{"compound": "SrMnSO6", "space_group": "P312", "system": "(0001) surface", "method": "ML-r2SCAN+U", "estimated surface electronic gap [eV]": 2.26}
{"compound": "HoSmSi2O7 (110) surface", "space_group": "C2/m, no. 12", "method": "ML-r²SCAN", "remark": "4f levels left out", "estimated surface electronic gap [eV]": 4.68}
{"compound": "RbHgSbS3", "space_group": "Cc", "system": "(001) surface", "method": "ML-r2SCAN+rVV10", "estimated surface electronic gap [eV]": 2.05}
{"compound": "SrGe2O5 (010) surface", "space_group": "Pbam, no. 55", "method": "ML-r²SCAN", "estimated surface electronic gap [eV]": 2.69}
{"compound": "CaSr5O6", "space_group": "C2/m", "system": "(001) surface", "method": "ML-r²SCAN", "estimated surface electronic gap [eV]": 2.82}
{"compound": "ordered In0.5GaAl0.5O3 (110) surface", "space_group": "C2/c, no. 15", "method": "ML-r²SCAN", "estimated surface electronic gap [eV]": 2.55}
{"compound": "Li2NiSiO4", "space_group": "Pc", "system": "(10-2) surface", "method": "ML-r2SCAN+U", "estimated surface electronic gap [eV]": 2.58}
{"compound": "melilite-type FeBa2Ge2O7 (201) surface", "method": "ML-r2SCAN+U", "estimated surface electronic gap [eV]": 1.61}
{"compound": "SrTiF6", "space_group": "Fm-3m", "system": "(110) surface", "method": "ML-r²SCAN", "estimated surface electronic gap [eV]": 4.67}
{"compound": "ErSmO3 (101) surface", "space_group": "Pnma, no. 62", "method": "ML-r²SCAN", "remark": "4f levels left out", "estimated surface electronic gap [eV]": 3.55}
{"compound": "C8H8Zn2N8", "space_group": "P21/c", "system": "(011) surface", "method": "ML-r2SCAN+rVV10", "estimated surface electronic gap [eV]": 3.61}
{"compound": "Y4N2Te2S", "space_group": "C2/m", "system": "(20-1) surface", "method": "ML-r²SCAN", "estimated surface electronic gap [eV]": 0.61}
{"compound": "GdLiSi2N4 (010) surface", "space_group": "Pca2_1, no. 29", "method": "ML-r²SCAN", "estimated surface electronic gap [eV]": 2.24}
{"compound": "Ba5SiS4Br6 (12-1) surface", "space_group": "C2/c, no. 15", "method": "ML-r2SCAN+rVV10", "estimated surface electronic gap [eV]": 3.62}
{"compound": "C5H2F4N2", "space_group": "P21/c", "system": "(10-1) surface", "method": "ML-r2SCAN+rVV10", "estimated surface electronic gap [eV]": 3.88}
{"compound": "TeO2 (111) surface", "space_group": "Fm-3m, no. 225", "method": "ML-r²SCAN", "estimated surface electronic gap [eV]": 2.37}
{"compound": "BaCuYMg3", "space_group": "Cmcm", "system": "(130) surface", "method": "ML-r²SCAN", "estimated surface electronic gap [eV]": 0.78}
{"compound": "InTi8Sc3O22 (110) surface", "space_group": "Pnnm, no. 58", "method": "ML-r²SCAN", "estimated surface electronic gap [eV]": 2.58}
{"compound": "YN (311) surface", "space_group": "Fm-3m, no. 225", "method": "ML-r²SCAN", "estimated surface electronic gap [eV]": 0.52}
{"compound": "Zr2Ta2AgO10", "space_group": "C2/m", "system": "(100) surface", "method": "ML-r²SCAN", "estimated surface electronic gap [eV]": 0.30}
{"compound": "CuPS (100) surface", "space_group": "P2_13, no. 198", "method": "ML-r²SCAN", "estimated surface electronic gap [eV]": 0.79}
{"compound": "Ga3Se4 (110) surface", "space_group": "C2/m, no. 12", "method": "ML-r2SCAN+rVV10", "estimated surface electronic gap [eV]": 1.02}
{"compound": "CrSi2 (10-10) surface", "space_group": "P6_222, no. 180", "method": "ML-r²SCAN", "estimated surface electronic gap [eV]": 0.01}
{"compound": "Mo2SrO7 (100) surface", "space_group": "Ama2, no. 40", "method": "ML-r²SCAN", "estimated surface electronic gap [eV]": 3.18}